Machine-learning estimates, not calculations

Crystal	Method	Remark	Interfacial work of separation [J m⁻²]
cubic ZrRu(110) on top of orthorhombic Ba3P4(010)	ML-estimated r2SCAN+rVV10	this method failed a lab check: work of separation	2.1
rhombohedral Ni3S2(01-12) on top of tetragonal CaGeN2(001)	ML-estimated r2SCAN+rVV10	this method failed a lab check: work of separation	2.1
P63/mmc PtSb(10-11) on P4/mmm TiAl(110)	ML-estimated r2SCAN+rVV10	-	3.2
hexagonal NbSe2(0001) on top of hexagonal ThNi2(10-11)	ML-estimated r2SCAN+rVV10	-	1.9
hexagonal WC(10-10) on top of tetragonal TaAs(001)	ML-estimated r2SCAN+rVV10	-	5.1
hexagonal RhTe(10-10) on top of rhombohedral RbErS2(10-14)	ML-estimated r2SCAN+rVV10	this method failed a lab check: work of separation	0.4
P-6m2 WC(10-10) on P42/mnm CoGa3(001)	ML-estimated r2SCAN+rVV10	-	3.8
hexagonal Pm(0001) on top of monoclinic Ta2O5(100)	ML-estimated r2SCAN+rVV10	this method failed a lab check: work of separation	1.9
C2/m CuAl(001) on Fm-3m RbF(100)	ML-estimated r2SCAN+rVV10	this method failed a lab check: work of separation	0.7
cubic LuIr2(110) on top of hexagonal TiB2(0001)	ML-estimated r2SCAN+rVV10	-	5.9
cubic Pb(100) on top of tetragonal Bi2OS2(001)	ML-estimated r2SCAN+rVV10	this method failed a lab check: work of separation	0.4
Cmcm CaAg(010) on R-3 CaMgC2O6(10-14)	ML-estimated r2SCAN+rVV10	this method failed a lab check: work of separation	0.9
Pm-3m CoAl(110) on P63/mmc Ta3AlC2(0001)	ML-estimated r2SCAN+rVV10	-	4.9
rhombohedral InF3(0001) on top of orthorhombic YAlO3(110)	ML-estimated r2SCAN+rVV10	-	1.4
Fm-3m Ag(100) on P4/mmm NbRu(101)	ML-estimated r2SCAN+rVV10	-	2.8
tetragonal Pt2Si(100) on top of hexagonal Ru(0001)	ML-estimated r2SCAN+rVV10	-	4.1
cubic V3Ge(100) on top of cubic TbTe(100)	ML-estimated r2SCAN+rVV10	-	1.7
hexagonal PdTe(0001) on top of TiO2(100) [P4_2/mnm]	ML-estimated r2SCAN+rVV10	this method failed a lab check: work of separation	0.5
TiAl-ended Ti3AlN(111)/Re(0001) interface	ML-estimated r2SCAN+rVV10	this method has passed no lab check, and failed one on pairs that react	5.2
cubic ZrRu(110) on top of hexagonal ThIr5(0001)	ML-estimated r2SCAN+rVV10	-	5.2
Fddd TiSi2(111) on R-3m TlBiTe2(0001)	ML-estimated r2SCAN+rVV10	this method failed a lab check: work of separation	0.5
monoclinic TaSe3(10-2) on top of orthorhombic AgCd2GaS4(100)	ML-estimated r2SCAN+rVV10	this method failed a lab check: work of separation	0.3
orthorhombic LaRh(010) on top of cubic SrF2(111)	ML-estimated r2SCAN+rVV10	this method failed a lab check: work of separation	0.5
cubic PaN(111) on top of trigonal Ti2O(01-11)	ML-estimated r2SCAN+rVV10	-	2.8